ML-r2SCAN meta-GGA predicts that Gd(SO3)F in R3 has a predicted band gap of 4.1 eV. ML-r2SCAN meta-GGA gives cubic Cs₂RbCuF₆ in Fm3̄m a predicted band gap of 2.4 eV. ML-r²SCAN+D3 predicts that trigonal InAl₂As₃ in P3m1 has a predicted band gap of 1.4 eV. ML-r2SCAN meta-GGA predicts that triclinic Cr₃Ge₅Mo₃Ir₁₀Pt₃ in P1 has a predicted band gap of 0.0 eV.